Machine-learning estimates, not calculations

At the surrogate HSE06 level, an extra Fe atom between lattice sites and La occupying one Sn site on neighbouring sites in rutile SnO2 (remark: shallow levels aren't counted) shows a +1/0 level, VBM-referenced of 2.35 eV.
At the ML-HSE06 level, a complex of a V_Si vacancy and a Na atom at an interstitial site in α-quartz SiO2 (remark: shallow levels aren't counted) shows a -1/-2 level relative to the VBM of 4.41 eV.
According to ML-predicted HSE06, the In vacancy next to Na substituting for In in crystalline InGaZnO4, with Ga and Zn ordered in rows (remark: shallow levels aren't counted) has a 0/-1 charge-state transition energy above the VBM of 1.02 eV.
At the estimated HSE06 level, a nearest-neighbor pair of titanium on the zirconium site and substitutional magnesium on the zirconium sublattice in HfZrO4 in Pc (an ordered alloy) (remark: shallow levels aren't counted) shows a transition level above valence band (-2/-3) of 4.18 eV.